Machine-learning estimates (not simulated directly)

The (001) surface of Ni2RhPt9 (P4/mmm) was studied in ML-DFT-r2SCAN, where its electron work function equals 5.08 eV.

Within ML-r2SCAN with hybrid band edges, amorphous Sc0.8Ga0.2O1.5 on 4H-SiC (remark: a learned potential made the glass; this method failed a lab check) is found to have an electron tunneling barrier of 0.49 eV.

Within ML-DFT-r2SCAN, cubic Hf1 Ni1 Sb1 (F-43m) is found to have a bulk elastic modulus of 142 GPa.

Within ML-r2SCAN+rVV10, the Bi(01-12)/1L InSe contact is found to have an unrelaxed work of separation W_sep of 0.29 J/m2.